# Predictions of a model fitted to DFT for materials that may not exist

| Crystal | Theory | Remark | Result |
|---|---|---|---|
| Al0.0625In0.9375As/InSb0.375P0.625 heterojunction (substrate: InAs(001)) | ML-HSE06+SOC | this method failed a lab check | conduction band offset of InP0.625Sb0.375 with respect to In0.9375Al0.0625As 0.3 eV |
| In0.5625Al0.3125Ga0.125Sb/In0.3125Al0.5625Ga0.125P0.625Sb0.375 heterojunction (substrate: In0.25Al0.75Sb(001)) | ML-HSE06+SOC | this method failed a lab check | conduction band offset of In0.3125Al0.5625Ga0.125P0.625Sb0.375 with respect to In0.5625Al0.3125Ga0.125Sb -0.2 eV |
| GaAs0.375P0.625/Al0.3125Ga0.6875P on GaAs(001) | ML-HSE06+SOC | this method failed a lab check | conduction band offset of Al0.3125Ga0.6875P with respect to GaAs0.375P0.625 -0.3 eV |
| InSb0.1875P0.8125/Ga0.5625Al0.4375Sb heterojunction (substrate: AlAs0.25Sb0.75(001)) | ML-HSE06+SOC | this method failed a lab check | conduction band offset of Al0.4375Ga0.5625Sb with respect to InP0.8125Sb0.1875 0.9 eV |
| Al0.125Ga0.875As0.8125P0.1875/Al0.4375Ga0.5625As0.75Sb0.25 on Al0.5625Ga0.4375As(001) | ML-HSE06+SOC | this method failed a lab check | conduction band offset of Al0.4375Ga0.5625As0.75Sb0.25 with respect to Al0.125Ga0.875As0.8125P0.1875 0.2 eV |
| Ga0.3125Al0.6875Sb/In0.125Al0.875As0.6875Sb0.3125 heterojunction (substrate: InSb(001)) | ML-HSE06+SOC | this method failed a lab check | conduction band offset of In0.125Al0.875As0.6875Sb0.3125 with respect to Al0.6875Ga0.3125Sb -0.4 eV |
| In0.6875Al0.3125As0.6875Sb0.3125/InAs heterojunction (substrate: InAs(001)) | ML-HSE06+SOC | this method failed a lab check | conduction band offset of InAs with respect to In0.6875Al0.3125As0.6875Sb0.3125 -0.5 eV |
| Ga0.6875In0.3125As/In0.25Al0.5625Ga0.1875P heterojunction (substrate: InP(001)) | ML-HSE06+SOC | this method failed a lab check | conduction band offset of In0.25Al0.5625Ga0.1875P with respect to In0.3125Ga0.6875As 0.5 eV |
| Ge0.4375Si0.5625/Si0.5Ge0.4375Sn0.0625 heterojunction (substrate: Si0.75Ge0.25(001)) | ML-HSE06+SOC | this method failed a lab check | conduction band offset of Si0.5Ge0.4375Sn0.0625 with respect to Si0.5625Ge0.4375 0.0 eV |
| GaSb0.5As0.5/Al0.3125In0.6875As heterojunction (substrate: GaAs0.5625Sb0.4375(110)) | ML-HSE06+SOC | this method failed a lab check | conduction band offset of In0.6875Al0.3125As with respect to GaAs0.5Sb0.5 -0.2 eV |
| GaP0.875As0.125/GaAs0.125P0.625Sb0.25 heterojunction (substrate: InP(001)) | ML-HSE06+SOC | this method failed a lab check | conduction band offset of GaAs0.125P0.625Sb0.25 with respect to GaAs0.125P0.875 0.2 eV |
| In0.125Ga0.875As0.1875Sb0.8125/Al0.375Ga0.625As0.0625Sb0.9375 heterojunction (substrate: GaSb(001)) | ML-HSE06+SOC | this method failed a lab check | conduction band offset of Al0.375Ga0.625As0.0625Sb0.9375 with respect to In0.125Ga0.875As0.1875Sb0.8125 0.5 eV |
| Sn0.125Ge0.875/Ge0.90625Si0.09375 heterojunction (substrate: Si0.25Ge0.75(110)) | ML-HSE06+SOC | this method failed a lab check | conduction band offset of Si0.09375Ge0.90625 with respect to Ge0.875Sn0.125 0.3 eV |
| AlP0.0625As0.9375/Si0.875Ge0.09375Sn0.03125 heterojunction (substrate: In0.1875Al0.8125P(001)) | ML-HSE06+SOC | this method failed a lab check | conduction band offset of Si0.875Ge0.09375Sn0.03125 with respect to AlAs0.9375P0.0625 -0.2 eV |
| In0.625Al0.375As0.5625Sb0.4375/AlSb heterojunction (substrate: GaSb(001)) | ML-HSE06+SOC | this method failed a lab check | conduction band offset of AlSb with respect to In0.625Al0.375As0.5625Sb0.4375 0.7 eV |
| Zn0.75Mg0.25O/AlN heterojunction (substrate: AlN(0001)) | ML-HSE06+SOC | this method failed a lab check | conduction band offset of AlN with respect to Mg0.25Zn0.75O 1.5 eV |
| Si/Sn0.1875Si0.8125 heterojunction (substrate: Si0.5Ge0.5(001)) | ML-HSE06+SOC | this method failed a lab check | conduction band offset of Si0.8125Sn0.1875 with respect to Si 0.3 eV |
| Zn0.5625Cd0.4375Se0.75Te0.25/GaSb0.5P0.5 heterojunction (substrate: InP(001)) | ML-HSE06+SOC | this method failed a lab check | conduction band offset of GaP0.5Sb0.5 with respect to Zn0.5625Cd0.4375Se0.75Te0.25 0.4 eV |
| Hg0.3125Zn0.6875Te/In0.3125Al0.6875As0.8125Sb0.1875 on InP(001) | ML-HSE06+SOC | this method failed a lab check | conduction band offset of In0.3125Al0.6875As0.8125Sb0.1875 with respect to Hg0.3125Zn0.6875Te 0.0 eV |
| ZnSe0.8125S0.1875/Zn0.8125Cd0.1875S0.1875Se0.8125 heterojunction (substrate: GaAs(001)) | ML-HSE06+SOC | this method failed a lab check | conduction band offset of Zn0.8125Cd0.1875S0.1875Se0.8125 with respect to ZnS0.1875Se0.8125 -0.2 eV |
| Al0.375Ga0.625As/GaAs0.375P0.25Sb0.375 on AlAs(001) | ML-HSE06+SOC | this method failed a lab check | conduction band offset of GaAs0.375P0.25Sb0.375 with respect to Al0.375Ga0.625As -0.1 eV |
| In0.0625Al0.9375As/Al0.3125Ga0.6875As0.5P0.5 on GaAs(110) | ML-HSE06+SOC | this method failed a lab check | conduction band offset of Al0.3125Ga0.6875As0.5P0.5 with respect to In0.0625Al0.9375As 0.2 eV |
| In0.375Ga0.625As0.8125Sb0.1875/In0.125Al0.875As on InP(001) | ML-HSE06+SOC | this method failed a lab check | conduction band offset of In0.125Al0.875As with respect to In0.375Ga0.625As0.8125Sb0.1875 0.6 eV |
| Ge0.90625Si0.09375/Si0.5625Ge0.375Sn0.0625 heterojunction (substrate: AlP(001)) | ML-HSE06+SOC | this method failed a lab check | conduction band offset of Si0.5625Ge0.375Sn0.0625 with respect to Si0.09375Ge0.90625 -0.3 eV |